Estimates, from a fitted model

Columns: ML-estimated bulk modulus [GPa]; ML-estimated Vickers hardness H_V [GPa]; ML-estimated formation energy [eV/atom]
OS: 9.1, 1.62, -0.85
F3LiSr [Pm-3m, no. 221]: 79, 1.54, -3.82
Cu8Nb4O24Zr3: 96, 6.9, -2.21
Co3GeC2: 210, 8.4, 0.02
MgNi3O: 155, 5.5, -0.82
Cs(FeSb3)4: 81, 4.12, -0.13
Al0.8Co6.29Ni0.03W0.88: 209, 4.77, -0.10
Os4Si12Y: 189, 11.5, -0.41
SeSi: 27.1, 2.38, -0.43
Hf0.4Nb0.6B2: 274, 20.6, -0.87
K2Yb2Cr8In2O19: 165, 12.7, -2.51
AgCdGa2O7V: 105, 6.0, -1.87
Dy0.7Tm0.3Ga2: 79, 3.23, -0.69
CaFe2: 78, 4.13, 0.06
CeH4C5O8 [P2_1/c, no. 14]: 24.4, 3.02, -1.33
Al0.13Fe0.87O2H: 137, 6.4, -1.60
Be2GeNd4O18Si4: 143, 9.1, -3.34
Cd2Cl7Os2: 32.3, 1.35, -0.82
Bi2Cu2O8PbSr2: 67, 4.01, -1.67
Fe2(SeO4)3: 47.1, 4.86, -1.01
BZr2: 133, 9.9, -0.56
PTe0.7Se0.3O5: 45.9, 5.0, -1.72
Fe2O: 129, 5.5, -0.80
Nb0.95Hf0.05C0.964: 297, 20.3, -0.73
BaGeO6SrZr: 153, 9.8, -3.17
Fe2GeW2: 250, 12.9, -0.04
AgS2Tb: 64, 1.53, -1.53
MgRu: 125, 2.55, -0.02
In(BO2)3: 119, 8.6, -2.51
Ge3I9SbY6: 21.7, 1.63, -1.36
Cu1.78Se0.25S0.75: 83, 1.11, -0.23
Cu2MnP: 107, 3.45, -0.24